Calculated results with some random noise added

When Mg on In's site next to Mg on In's site in bixbyite In2O3 in Ia-3 is calculated with approximate DFT-HSE06 (remark: the host may rearrange around Mg_In–Mg_In(+1)), the transition level above valence band (+1/0) is 0.6 eV.
When Si on Al's site next to a vacancy of Al in theta-Al2O3 in C2/m is calculated with approximate DFT-HSE06 (remark: v_Al(-3) may not be converged), the binding energy (positive if they attract) (Fermi level at the conduction band's bottom) is 0.87 eV.
We ran approximate DFT-r2SCAN on B migration by the vacancy mechanism in Y2O3 in Ia-3 (bixbyite, on Y's site, paired with a vacancy of Y, charge -3) and found that its migration barrier (in all three dimensions) is 2.33 eV.
When the complex formed by substitutional Sc on the Ti site and a vacant Sr site (ScTi–VSr) in tetragonal strontium titanium oxide in I4/mcm is calculated with approximate DFT-HSE06 (remark: sensitive to the host's soft mode; the perfect host can distort, which the reference lacks; the host may rearrange around Sc_Ti–v_Sr(0); the host may rearrange around v_Sr(0)), the binding energy (positive if they attract) (between neutral defects) is 0.02 eV.
When the complex formed by a substitutional In atom and Cu at an interstitial site (In$_\text{Si}$–Cu$_\text{i}$) in c-elemental silicon is calculated with approximate DFT-HSE06 (remark: at or just beyond a band edge in HSE06), the transition level above valence band (+1/0) is 0.15 eV.
When the complex formed by substitutional Hf on the Al site and substitutional Ti on the Al site (HfAl–TiAl) in wurtzite aluminium nitride in P6$_3$mc is calculated with approximate DFT-HSE06, the binding energy (positive if they attract) (Hf_Al(+1) + Ti_Al(+1) → Hf_Al–Ti_Al(+2)) is -0.23 eV.
We ran approximate DFT-HSE06 on the complex formed by substitutional Al on the Si site and substitutional Mg on the Si site (AlSi–MgSi) in 4H-carborundum and found that its transition level above valence band (0/-1) is 0.52 eV.
When F on O's site next to In on Hf's site in monoclinic HfO2 in P21/c is calculated with approximate DFT-HSE06, the binding energy (positive if they attract) (F_O(+1) + In_Hf(0) → F_O–In_Hf(+1)) is 0.36 eV.
We ran approximate DFT-r2SCAN on vacancy-assisted diffusion of substitutional Si on Ga sites in zinc-blende gallium(III) arsenide in F-43m (2- charge state) and found that its migration barrier (in all three dimensions) is 2.27 eV.
We ran approximate DFT-HSE06 on the complex formed by substitutional C on the Ga site and H at an interstitial site (C$_\text{Ga}$–H$_\text{i}$) in wurtzite gallium(III) nitride in P6$_3$mc and found that its binding energy (positive if they attract) (Fermi level at the conduction band's bottom) is 2.86 eV.
When In diffusing interstitially in hexagonal lanthanum(III) oxide in P-3m1 (3+ charge state) is calculated with approximate DFT-HSE06 (remark: The lowest form's or the saddle's largest moves, in the smaller cell and then in HSE06, add up to over 0.8 Å, so HSE06's value is less sure), the migration barrier (within the (0 0 1) plane) is 1.4 eV.
When the complex formed by substitutional C on the O site and substitutional N on the O site (CO–NO) in HfZrO$_4$ (hafnium zirconate) in Pc (atomically ordered alloy) is calculated with approximate DFT-HSE06 (remark: a level of C_O–N_O may be missing), the binding energy (positive if they attract) (C_O(+2) + N_O(-1) → C_O–N_O(+1)) is 2.43 eV.